Estimates from a network trained on simulations for possibly hypothetical materials (not simulated directly).

compound & symmetry & theory & m$_{h}$* [m₀] \\
\hline
Cs$_{2}$EuF$_{7}$Rb$_{2}$ & P2$_{1}$/m & ML-r2SCAN & 30.1 \\